Surrogate-model predictions

I4/mcm TiSb2(101) on P63/mmc TaS2(0001)
functional: surrogate r2SCAN+rVV10
work of separation per unit area: 0.96 J/m²

orthorhombic aluminum titanate (010)/orthorhombic phosphorus pentoxide (100) stack
functional: surrogate r2SCAN+rVV10
work of separation per unit area: 0.22 J/m²

antiperovskite Ti3InN(100)/orthorhombic Hf3AlN(021) stack
functional: surrogate r2SCAN+rVV10
work of separation per unit area: 3.74 J/m²

scheelite-structured YLF(101) with a tungsten(110) overlayer
functional: surrogate r2SCAN+rVV10
remark: this method failed a lab check: a work of adhesion's change between two substrates
interface separation energy: 0.58 J/m²